Estimates from a network trained on simulations for possibly hypothetical materials.

When a-HfO2–GeO2–SiO2 (66 mol% HfO2, 28 mol% GeO2, 6 mol% SiO2) is calculated with ML-r²SCAN+rVV10 (remark: a learned potential made the glass), the ΔEf is -3.10 eV per atom.